Estimated by a model fitted to DFT

Compound & Case & Method & Remark & ε(−1/−2) − E$_{v}$ [eV] \\
\hline
monoclinic ZrO$_{2}$ & complex of substitutional Nb on the Zr site and substitutional Nb on the Zr site (NbZr–NbZr) & estimated HSE06 & shallow levels aren't counted & 4.68 \\